Output of a DFT surrogate for real and hypothetical materials

1. Ga6GeTe10 (space group C2): ML-r²SCAN+rVV10 shifted to the HSE06 gap Δn at 589 nm 0.238